Neural-network predictions (not calculations):

Calculations on Rb<sub>2</sub>NaTlSb<sub>2</sub> (space group Ibam) with ML-r²SCAN+rVV10 yield an effective mass of electrons of 0.61 m₀.
Calculations on SbFeGaAlO<sub>6</sub> (space group Pna2<sub>1</sub>) with ML-r2SCAN yield a G-modulus of 55 GPa.